Estimated by a model fitted to DFT

Pnma ZrGe(010) on P-3m1 PtTe2(0001) / ML-estimated r²SCAN+rVV10 / ideal work of separation: 1.31 J/m2
cubic BeSe(110)/monoclinic InTaO₄(110) / ML-estimated r²SCAN+rVV10 / ideal work of separation: 1.65 J/m2